Approximate values from a learned model for materials that may not exist.

ML-DD-r²SCANH with spin-orbit coupling run on Ca4CoHf5Zr5TaO28 [P1] finished: DD-r²SCANH direct–fundamental gap difference Eg,dir − Eg = 0.022 eV
ML-DD-r²SCANH with spin-orbit coupling run on NdScSe3 [Pnma] (remark: 4f levels left out) finished: DD-r²SCANH direct–fundamental gap difference Eg,dir − Eg = 0.046 eV